{"compound": "Mg16Sc4Sn2PS25", "space_group": "P-1", "system": "at 300 K", "method": "ML-r²SCAN+rVV10", "lattice thermal diffusivity [mm²/s]": 1.1}
{"compound": "NiCeF6", "space_group": "P-31c", "system": "at 300 K", "method": "ML-r²SCAN+U", "lattice thermal diffusivity [mm²/s]": 1.2}
{"compound": "Th4Mn2CuNiO12", "space_group": "P3m1", "system": "at 300 K", "method": "ML-r²SCAN+U", "lattice thermal diffusivity [mm²/s]": 1.3}
{"compound": "monoclinic LiNdW2O8", "space_group": "#15", "system": "at a temperature of 300 K", "method": "ML-r²SCAN+U", "lattice thermal diffusivity [mm²/s]": 0.9}
{"compound": "orthorhombic Ra5Se4S", "space_group": "#71", "system": "at a temperature of 300 K", "method": "ML-r²SCAN+rVV10", "lattice thermal diffusivity [mm²/s]": 3.6}
{"compound": "RbBaSiO3(OH)", "space_group": "P21", "system": "at 300 K", "method": "ML-r²SCAN+U", "lattice thermal diffusivity [mm²/s]": 0.6}
{"compound": "orthorhombic K4Zn3O5", "space_group": "#50", "system": "at a temperature of 300 K", "method": "ML-r2SCAN", "lattice thermal diffusivity [mm²/s]": 0.6}
{"compound": "tetragonal LiBeAs", "space_group": "#129", "system": "at a temperature of 300 K", "method": "ML-r2SCAN", "lattice thermal diffusivity [mm²/s]": 3.4}
{"compound": "SrSiP2", "space_group": "I-42d", "system": "at 300 K", "method": "ML-r2SCAN", "lattice thermal diffusivity [mm²/s]": 1.3}
{"compound": "Hg2Zn3S5", "space_group": "Imm2", "system": "at 300 K", "method": "ML-r²SCAN+rVV10", "lattice thermal diffusivity [mm²/s]": 0.9}
{"compound": "rhombohedral Ca2InSbPb2O9", "space_group": "#146", "system": "at a temperature of 300 K", "method": "ML-r2SCAN", "lattice thermal diffusivity [mm²/s]": 1.0}
{"compound": "monoclinic MgFeO2", "space_group": "#11", "system": "at a temperature of 300 K", "method": "ML-r²SCAN+U", "lattice thermal diffusivity [mm²/s]": 3.6}
{"compound": "AgRhO2", "space_group": "P63/mmc", "system": "at 300 K", "method": "ML-r2SCAN", "lattice thermal diffusivity [mm²/s]": 25}
{"compound": "monoclinic Ca3AsN", "space_group": "#14", "system": "at a temperature of 300 K", "method": "ML-r²SCAN+rVV10", "lattice thermal diffusivity [mm²/s]": 1.5}
{"compound": "monoclinic Sr4Te3O9F8", "space_group": "#11", "system": "at a temperature of 300 K", "method": "ML-r2SCAN", "lattice thermal diffusivity [mm²/s]": 0.5}
{"compound": "monoclinic CaMoO4", "space_group": "#14", "system": "at a temperature of 300 K", "method": "ML-r2SCAN", "lattice thermal diffusivity [mm²/s]": 0.5}
{"compound": "triclinic CaBaPF", "space_group": "#1", "system": "at a temperature of 300 K", "method": "ML-r2SCAN", "lattice thermal diffusivity [mm²/s]": 1.3}
{"compound": "rhombohedral MgPt3(SeTe4)6", "space_group": "#146", "system": "at a temperature of 300 K", "method": "ML-r2SCAN", "lattice thermal diffusivity [mm²/s]": 0.5}
{"compound": "tetragonal NiWO4", "space_group": "#88", "system": "at a temperature of 300 K", "method": "ML-r2SCAN", "lattice thermal diffusivity [mm²/s]": 1.9}
{"compound": "trigonal La2Cd2Te5", "space_group": "#164", "system": "at a temperature of 300 K", "method": "ML-r²SCAN+rVV10", "lattice thermal diffusivity [mm²/s]": 1.0}
{"compound": "cubic Cu3AuTiTe4", "space_group": "#215", "system": "at a temperature of 300 K", "method": "ML-r2SCAN", "lattice thermal diffusivity [mm²/s]": 1.2}
{"compound": "monoclinic Zn3Sn3Sb4AsP", "space_group": "#9", "system": "at a temperature of 300 K", "method": "ML-r²SCAN+rVV10", "lattice thermal diffusivity [mm²/s]": 6}
{"compound": "cubic Ni2HfO4", "space_group": "#227", "system": "at a temperature of 300 K", "method": "ML-r²SCAN+U", "lattice thermal diffusivity [mm²/s]": 6}
{"compound": "orthorhombic NaY2CuS4", "space_group": "#63", "system": "at a temperature of 300 K", "method": "ML-r2SCAN", "lattice thermal diffusivity [mm²/s]": 1.4}